Surrogate-model predictions

We ran estimated r2SCAN+rVV10 on hexagonal Ru(10-10)/cubic Sr3SnO(100) and found that its work of interfacial separation is 2.4 J m⁻².
We ran estimated r2SCAN+rVV10 on P4/mmm TiAl(101) on Pnma SnS(100) (remark: this method failed a lab check: work of separation) and found that its work of interfacial separation is 1.6 J m⁻².
When cubic YIr2(110)/cubic Cu3VS4(110) is calculated with estimated r2SCAN+rVV10 (remark: this method failed a lab check: work of separation), the work of interfacial separation is 2.6 J m⁻².
When TiSi2(001) [Fddd]/rhombohedral In6WO12(0001) is calculated with estimated r2SCAN+rVV10 (remark: this method failed a lab check: work of separation), the work of interfacial separation is 1.8 J m⁻².